Estimated by a model fitted to DFT

Calculations on rhombohedral Ti₈C₅(0001) on cubic MgAu(111) with ML-predicted r2SCAN+rVV10 yield a work of separation of 3.19 J/m². With ML-predicted r2SCAN+rVV10, we obtain for C2/m Ga4GeO8(001) on F-43m CdS(100) a work of separation of 0.64 J/m².